A fitted model's guesses (not calculations):

Si68H19B13 glass (mass density 1.981 g cm⁻³) | ML-r2SCAN+rVV10 (remark: a learned potential made the glass) | Young's modulus E 83 GPa
Co66B34 glass | ML-r2SCAN (remark: a learned potential made the glass; the modulus is about 15% above a fully relaxed glass's) | Young's modulus E 212 GPa
amorphous Y69Zr25Si6 oxide | ML-r2SCAN+rVV10 (remark: a learned potential made the glass) | Young's modulus E 118 GPa
amorphous Ti44Al40P16 oxide | ML-r2SCAN+rVV10 (remark: a learned potential made the glass) | Young's modulus E 111 GPa
Co62Mo11B10P17 glass | ML-r2SCAN (remark: a learned potential made the glass; the modulus is about 15% above a fully relaxed glass's) | Young's modulus E 177 GPa
Co41Fe36B5P18 glass | ML-r2SCAN (remark: a learned potential made the glass; the modulus is about 15% above a fully relaxed glass's) | Young's modulus E 159 GPa
(HfO2)0.647(Al2O3)0.11(SiO2)0.197(La2O3)0.046 glass | ML-r2SCAN+rVV10 (remark: a learned potential made the glass) | Young's modulus E 124 GPa
(B2O3)0.653(WO3)0.347 glass | ML-r2SCAN+rVV10 (remark: a learned potential made the glass) | Young's modulus E 32.8 GPa
amorphous Te54As46 oxide | ML-r2SCAN+rVV10 (remark: a learned potential made the glass) | Young's modulus E 48.4 GPa
(Bi2O3)0.77(TiO2)0.23 glass | ML-r2SCAN+rVV10 (remark: a learned potential made the glass) | Young's modulus E 46.7 GPa
(ZnO)0.503(Ga2O3)0.192(Al2O3)0.132(SnO2)0.172 glass | ML-r2SCAN+rVV10 (remark: a learned potential made the glass) | Young's modulus E 112 GPa
(In2O3)0.406(TeO2)0.496(Bi2O3)0.098 glass | ML-r2SCAN+rVV10 (remark: a learned potential made the glass) | Young's modulus E 67 GPa
Ta48Fe30W22 glass | ML-r2SCAN (remark: a learned potential made the glass; the modulus is about 15% above a fully relaxed glass's) | Young's modulus E 159 GPa
amorphous Sb9S16Se75 | ML-r2SCAN+rVV10 (remark: a learned potential made the glass) | Young's modulus E 12.4 GPa
Ge23As15Sb12Se50 glass | ML-r2SCAN+rVV10 (remark: a learned potential made the glass) | Young's modulus E 21.8 GPa
Zr71In23B6 glass | ML-r2SCAN (remark: a learned potential made the glass; the modulus is about 15% above a fully relaxed glass's) | Young's modulus E 77 GPa